At the ML-DFT-HSE06 level, a (111)-oriented zinc silicate surface (space group #91) (from the bulk band edges) shows an E_vac − E_VBM of 6.99 eV.
At the ML-DFT-r2SCAN level, ordered Sr1.5Ca0.5NiMoO6 (space group #146) shows a static dielectric constant ε0 of 25.8.
According to ML-r2SCAN+rVV10, a Pa-3 PdAs2(110)/Cmcm KCuO2(110) junction (remark: this method failed a lab check) has a work of separation of 0.47 J m⁻².
At the ML-DFT-r2SCAN level, amorphous Hf73Zr18Ta9 oxide (remark: a learned potential made the glass) shows a static relative permittivity εr of 20.2.
According to ML-DFT-PBEsol, ErOsB4 (space group #55) has a room-temperature resistivity of 36.0 uOhm cm.
At the ML-DFT-r2SCAN level, a (11-22)-oriented Fe6GaGe surface (space group #194) shows a surface formation energy of 1.90 J m⁻².
At the ML-DFT-r2SCAN level, CaAuGa3 (space group #107) shows a room-temperature resistivity of 13.9 uOhm cm.
At the ML-r2SCAN+U level, Ca6La2V3NiO14 (space group P1) (remark: without LO-TO splitting) shows a highest-frequency Γ mode without LO–TO splitting of 665 cm^-1.
At the ML-DFT-r2SCAN level, ordered Rb0.25K0.75H (space group #139) shows an effective mass of holes of 1.46 m_e.
According to ML-DFT-r2SCAN, the (310) surface of Y4Ir7Ga6 (space group Im-3m) has a ΔE_H* (r2SCAN) of -1.00 eV.
At the ML-DFT-r2SCAN level, Rh2SiMg2 (space group #12) shows a predicted band gap of 0.00 eV.
At the ML-r2SCAN+rVV10 with HSE06 band edges level, a phosphorus-for-silicon substitution (PSi) in silicon disulfide (space group #72) (remark: further charges may be stable) shows a (0/+1) level relative to the valence band maximum of 2.04 eV.
According to ML-DFT-r2SCAN, CuSbSe2 (space group C2/m) (at 300 K) has a lattice thermal conductivity without isotope scattering of 1.21 W/m·K.
At the ML-DFT-r2SCAN level, a (11-2)-oriented IrS4 surface (space group #14) shows a vacuum work function of 5.49 eV.
According to ML-DFT-r2SCAN, Lu2Bi7PdPtO16 (space group #74) has a predicted band gap of 0.24 eV.
According to ML-r2SCAN+rVV10, CsRbKH3 (space group #11) has an electron effective mass of 0.59 m_e.